{"compound": "MnBaOSe", "space_group": "Cmcm", "method": "ML-r2SCAN", "hole mass [m_e]": 2.7}
{"compound": "IrS₂O₈", "space_group": "C2/m", "method": "ML-r2SCAN+rVV10", "hole mass [m_e]": 7}
{"compound": "RbYN₄H₈", "space_group": "C2/c", "method": "ML-r2SCAN", "hole mass [m_e]": 6}
{"compound": "Pu₂SrRb₃O₉", "space_group": "Cm", "method": "ML-r2SCAN", "hole mass [m_e]": 12}
{"compound": "MgTlCsCl₆", "space_group": "P312", "method": "ML-r2SCAN+rVV10", "hole mass [m_e]": 11}
{"compound": "F18H22Hf4O6", "space_group": "P-1", "method": "ML-r2SCAN+rVV10", "hole mass [m_e]": 16}
{"compound": "Hf₆Na₂CsN₉", "space_group": "C2/m", "method": "ML-r2SCAN", "hole mass [m_e]": 1.2}
{"compound": "C₅H₇N₃HgTh₂", "space_group": "P1̄", "method": "ML-r2SCAN+rVV10", "hole mass [m_e]": 1.6}
{"compound": "Rb2YAcO4", "space_group": "P2/m", "method": "ML-r2SCAN", "hole mass [m_e]": 1.8}
{"compound": "Zn₃CdP₈", "space_group": "P1", "method": "ML-r2SCAN+rVV10", "hole mass [m_e]": 0.6}
{"compound": "KScGe2O6", "space_group": "C2/c", "method": "ML-r2SCAN", "hole mass [m_e]": 4}
{"compound": "Cs2Co2PtTe6", "space_group": "P21", "method": "ML-r2SCAN", "hole mass [m_e]": 1.6}
{"compound": "BaCrAs2O7", "space_group": "P-1", "method": "ML-r2SCAN+U", "hole mass [m_e]": 27}
{"compound": "Mn₃Rb₄BaF₁₂", "space_group": "Im3̄", "method": "ML-r2SCAN", "hole mass [m_e]": 30}
{"compound": "MgBa₂Cl₆", "space_group": "P2₁/c", "method": "ML-r2SCAN+rVV10", "hole mass [m_e]": 5}
{"compound": "C₅H₁₀N₇CsO₂", "space_group": "I4̄", "method": "ML-r2SCAN+rVV10", "hole mass [m_e]": 14}